ML-r2SCAN gives MnFe2Pd11 [#51] an E_form of -0.2 eV per atom.

ML-r2SCAN predicts that Sm3Y9Al3GaN2 [P4mm] has an E_form of -0.7 eV per atom.

ML-r2SCAN+rVV10 gives MgCd2In2Ge2Se10 [#2] a modulus of elasticity in shear of 15 GPa.

ML-r2SCAN gives a (10-1)-oriented SrZn3O4 surface [#13] an ionization potential (IP) of 4.8 eV.

ML-r2SCAN+rVV10 with HSE06 band edges gives I-42d ZnSnP2(100) on Fd-3m Ge(100), fit 2 a barrier height for holes going from ZnSnP2 to Ge of -0.7 eV.

ML-r2SCAN gives the (331) surface of V3W4Fe4 [C2/m] a work function of 4.3 eV.

ML-r2SCAN with HSE06's shift gives amorphous La77Si17Hf6 oxide (remark: a learned potential made the glass; this method failed a lab check) a predicted Tauc gap of 5.3 eV.

an ML model of a dielectric-dependent hybrid + SOC gives the lead titanate/BiLuO3 heterojunction, strained to LaGa0.25Sc0.75O3 (001) (remark: this method failed a lab check) a barrier height for electrons going from PbTiO3 to BiLuO3 of 1.3 eV.